Values estimated by a neural network for known or invented materials (not first-principles results)

With ML-r2SCAN+rVV10, we obtain for Cr3C(010) (Pnma)/zirconia(111) (Fm-3m) (remark: this method failed a lab check) a work per unit area to separate the interface into two free surfaces of 2.54 J m-2.
Calculations on NbTa2C in P3m1, #156 with ML-r2SCAN meta-GGA yield a bulk modulus K of 234 GPa.
Calculations on the monolayer tungsten diselenide/hafnium(0001) interface with ML-r2SCAN+rVV10 yield a work of adhesion W_adh for rigid separation of 1.67 J m-2.
Calculations on β-AlScO3/β-Al1.5In0.5O3 on β-Al0.75Ga1.25O3(−201) with an ML model of a dielectric-dependent hybrid with spin–orbit coupling (remark: this method failed a lab check) yield a valence band offset E_v(β-AlScO3) − E_v(β-Al1.5In0.5O3) of -0.16 eV.
Calculations on AgHgSeBr in Pmma, #51 with ML-r2SCAN meta-GGA yield an ε_∞ (r2SCAN) of 5.82.
Calculations on SiB4Mo4Ir3Pd3 in P4/mmm, #123 with ML-r2SCAN meta-GGA yield a predicted bandgap energy of 0.00 eV.
Calculations on RbTlCeBr6 in P-31c, #163 with ML-r2SCAN+rVV10 yield a valence-band hole effective mass of 6.1 m₀.
Calculations on a LaTiVO6(1 1 1) slab in P-1, #2 with ML-r2SCAN meta-GGA yield an E_vac − E_VBM of 7.18 eV.
Calculations on silicon-site carbon (C_Si) in Si4SO7 in P42/n, #86 (growth conditions giving the lowest defect formation energy) with ML-r2SCAN with HSE06 band edges (remark: further charges may be stable) yield a defect formation energy at mid-gap of 3.41 eV.
With ML-r2SCAN+rVV10, we obtain for cadmium(0001) on top of BaO-terminated barium zirconate (001) (remark: this method failed a lab check) a reversible work per unit area to separate the interface into two free surfaces of 0.60 J m-2.
With ML-HSE06 with spin–orbit coupling, we obtain for a Ga0.0625Al0.9375N/GaP0.1875As0.8125 heterostructure, (001) orientation, at the in-plane lattice constant of GaP (remark: this method failed a lab check) a valence band offset E_v(Al0.9375Ga0.0625N) − E_v(GaAs0.8125P0.1875) of -1.60 eV.
With ML-r2SCAN meta-GGA, we obtain for amorphous SiO2/HfO2 with an oxide layer of 75% La and 25% Sr (remark: a learned potential made the glass; this method failed a lab check; the HfO2 is largely crystalline) a Vth change of -0.815 V.
With ML-r2SCAN meta-GGA, we obtain for Pb2Zn2Ga in P3m1, #156 a bulk modulus K of 48.7 GPa.
With ML-BEEF-vdW, on RPBE's structures, we obtain for the (100) surface of ScAgAl in Cmcm an E_ads of CO (BEEF-vdW) of -1.65 eV.
Calculations on LaInGa2Bi4 in P-62c, #190 with ML-HSE06 hybrid DFT yield a predicted bandgap energy of 0.00 eV.
With ML-r2SCAN with HSE06 band edges, we obtain for bismuth-site lead (Pb_Bi) in BiSbO4 in C2/c, #15 (remark: further charges may be stable) a (0/1+) thermodynamic transition level above the valence band edge of 0.91 eV.
Calculations on a BaZn8Al4(1 0 0) slab in I4/mmm, #139 with ML-BEEF-vdW, on RPBE's structures yield an adsorption energy ΔE_H calculated with the BEEF-vdW functional of -0.02 eV.
With ML-r2SCAN meta-GGA, we obtain for the interface between crystalline W3AlN4 and a-HfO2, interfacial oxygen 7 nm⁻² (remark: a learned potential made the glass; this method failed a lab check) an effective work function of 4.76 eV.
Calculations on In on Cs's site in CsBeVS3 in I41/amd with ML-DD-RSH-CAM (remark: further charges may be stable) yield a (0/1+) thermodynamic transition level above the valence band edge of 1.34 eV.
Calculations on Pb2GaNbO6 in R3 with ML-HSEsol yield an ε_inf of 5.52.
With ML-r2SCAN, quasi-harmonic to first order, we obtain for Fe5Ge3 in P63/mcm an average linear CTE at room temperature (r2SCAN) of 15.0 ppm/K.
With ML-r2SCAN meta-GGA, we obtain for EuAsP in Cc a bulk modulus K of 49.6 GPa.
Calculations on the Sr–Ge antisite pair in Sr4Ca8GeI20 in I23, #197 (charge: 0) with ML-r2SCAN meta-GGA yield an energy required to interchange two atoms on nearby lattice sites of 2.21 eV.
With ML-HSE06 hybrid DFT, we obtain for selenium-site fluorine (F_Se) in CuMg2AlSe4 in I-42m, #121 (remark: further charges may be stable) a (1−/0) thermodynamic transition level above the valence band edge of 2.14 eV.